Surrogate-model predictions

| compound | space group | case | method | remark | result |
|---|---|---|---|---|---|
| α-Al2O3 | - | defect pair of a Sn substitutional on Al and an O self-interstitial (Sn_Al–O_i) | surrogate HSE | - | E_bind (neutral defects, energy released on pairing) 2.04 eV |
| Si | - | defect pair of Zr at a substitutional site and H at an interstitial site (Zr_Si–H_i) | ML-HSE | - | E_bind (Zr_Si× + H_i• -> (Zr_Si–H_i)•, energy released on pairing) 0.43 eV |
| 4H-SiC | - | defect pair of a B substitutional on Si and a Ba substitutional on Si (BSi–BaSi) | ML-estimated HSE | shallow levels aren't counted | (0/+) thermodynamic transition level below the conduction band edge 2.59 eV |
| InP | - | defect pair of an As substitutional on P and a Mg substitutional on In (AsP–MgIn) | estimated HSE | - | E_bind (As_P× + Mg_In′ -> (As_P–Mg_In)′, energy released on pairing) 0.03 eV |
| α-quartz SiO2 | P3221 | Ge on Si's site next to Re on Si's site | ML-predicted HSE | shallow levels aren't counted | (-/0) thermodynamic transition level above the valence band edge 5.97 eV |
| cubic diamond (C) | - | defect pair of O at a substitutional site and K at an interstitial site (O_C–K_i) | surrogate HSE | shallow levels aren't counted | (+/2+) thermodynamic transition level above the valence band edge 0.56 eV |
| monoclinic HfO2 | - | defect pair of an Y substitutional on Hf and a Hf self-interstitial (Y_Hf–Hf_i) | ML-HSE | - | E_bind (Y_Hf′ + Hf_i•••• -> (Y_Hf–Hf_i)•••, energy released on pairing) 1.37 eV |
| ZnO | P63mc | La migration by the vacancy mechanism, wurtzite, on Zn's site, paired with a vacancy of Zn, charge -1 | ML-predicted HSE | - | migration barrier 1.61 eV |
| AlN | - | defect pair of a Fe substitutional on Al and Na at an interstitial site (Fe_Al–Na_i) | ML-HSE | - | E_bind (Fe_Al× + Na_i• -> (Fe_Al–Na_i)•, energy released on pairing) 0.16 eV |
| 2H-MoS2 | P63/mmc | Te on S's site next to Y on Mo's site | ML-HSE | - | E_bind (Te_S× + Y_Mo′′ -> (Te_S–Y_Mo)′′, energy released on pairing) 0.08 eV |
| bixbyite In2O3 | Ia-3 | defect pair of a Na substitutional on In and a Ti substitutional on In (NaIn–TiIn) | surrogate HSE | - | E_bind (Na_In• + Ti_In• -> (Na_In–Ti_In)••, energy released on pairing) 0.14 eV |
| HfZrO4 | Pc | defect pair of antisite Hf on the Zr sublattice and a Sr substitutional on Hf (HfZr–SrHf), ordered arrangement of the alloy atoms | ML-estimated HSE | - | E_bind (neutral defects, energy released on pairing) 0.12 eV |
| beta-Si3N4 | P6_3/m | defect pair of a C substitutional on N and a Sn substitutional on Si (CN–SnSi) | ML-estimated HSE | - | E_bind (Fermi energy at the valence band edge, energy released on pairing) 0.32 eV |
| HfSiO4 | I4_1/amd | migration of the S interstitial, zircon-type, net charge 0 | estimated r²SCAN | - | migration barrier 0.51 eV |
| zinc-blende GaAs | F-43m | F on As's site next to Si on Ga's site | ML-HSE | - | E_bind (F_As′′ + Si_Ga• + 2 e⁻ -> (F_As–Si_Ga)′′′, energy released on pairing) 1.28 eV |
| Ga2O3 | C2/m | migration of the P interstitial, β-phase, singly positive | surrogate r²SCAN | - | migration barrier 0.81 eV |
| Cu2O | Pn-3m | migration of the W interstitial, cuprite, triply positive | ML-estimated HSE | - | migration barrier 1.2 eV |
| BN | F-43m | defect pair of a Sn substitutional on B and O at an interstitial site (Sn_B–O_i) | ML-HSE | - | E_bind (Sn_B• + O_i′′ -> (Sn_B–O_i)′, energy released on pairing) 2.78 eV |
| zinc-blende ZnSe | F-43m | Lu on Zn's site next to interstitial Co | surrogate HSE | shallow levels aren't counted | (0/+) thermodynamic transition level above the valence band edge 2.31 eV |
| anatase TiO2 | - | defect pair of a S substitutional on O and a Ta substitutional on Ti (SO–TaTi) | ML-HSE | shallow levels aren't counted | (3+/5+) thermodynamic transition level above the valence band edge 1.94 eV |
| hexagonal La2O3 | P-3m1 | Ge on La's site next to interstitial Ni | ML-estimated HSE | shallow levels aren't counted | (2+/3+) thermodynamic transition level below the conduction band edge 3.17 eV |
| GaN | - | defect pair of a Ca substitutional on Ga and vanadium at an interstitial site | surrogate HSE | shallow levels aren't counted | (0/+) thermodynamic transition level below the conduction band edge 0.59 eV |
| rutile SnO2 | - | defect pair of a C substitutional on O and an O vacancy (CO–VO) | ML-predicted HSE | - | E_bind (C_O•• + V_O× -> (C_O–V_O)••, energy released on pairing) 1.21 eV |
| tetragonal SnO | - | defect pair of H at an interstitial site and Na at an interstitial site (H_i–Na_i) | estimated HSE | - | E_bind (neutral defects, energy released on pairing) -0.05 eV |
| alpha-quartz GeO2 | P3_121 | defect pair of a Hf substitutional on Ge and a Sr substitutional on Ge (HfGe–SrGe) | ML-estimated HSE | - | E_bind (neutral defects, energy released on pairing) 0.91 eV |
| 2H-WSe2 | - | defect pair of a Mg substitutional on W and Li at an interstitial site (Mg_W–Li_i) | ML-estimated HSE | shallow levels aren't counted | (-/0) thermodynamic transition level above the valence band edge 0.22 eV |
| zinc blende SiGe | F-43m | defect pair of a Pt substitutional on Ge and N at an interstitial site (Pt_Ge–N_i), ordered arrangement of the alloy atoms | ML-predicted HSE | - | E_bind (Fermi energy at the conduction band edge, energy released on pairing) 0.51 eV |
| monoclinic ZrO2 | P21/c | Lu on Zr's site next to W on Zr's site | ML-predicted HSE | - | E_bind (Lu_Zr′ + W_Zr•• -> (Lu_Zr–W_Zr)•, energy released on pairing) 0.56 eV |